| formula | space group | case | functional | remark | result |
|---|---|---|---|---|---|
| PbBaS2 | P21/c, #14 | - | ML-r²SCAN+rVV10 | - | compression modulus 36 GPa |
| IrRhP | P4/nmm | (102) surface | ML-r2SCAN | - | work function 5.0 eV |
| Tl2InP2S7 | C2/m | - | ML-r²SCAN+rVV10 | - | compression modulus 23 GPa |
| ZnSiP2(112) | P-4m2, #115 | - | ML-r2SCAN | - | IP 5.5 eV |
| TiCaRaTeF12 | I-4, #82 | - | ML-r²SCAN+rVV10 | - | formation enthalpy -3.4 eV atom⁻¹ |
| LiVO(AsO4) | Pnma | - | ML-r²SCAN+U | - | formation enthalpy -2.1 eV atom⁻¹ |
| amorphous Al-Si-O-N (cation ratio Al:Si = 74:26, N/(N+O) = 0.08) | - | - | ML-r²SCAN with HSE06's shift | a learned potential made the glass; this method failed a lab check | predicted Tauc band gap 5.6 eV |
| amorphous Mg0.46Si0.43Ti0.11Ox | - | - | ML-r2SCAN | a learned potential made the glass | energy of formation (E_form) -3.0 eV atom⁻¹ |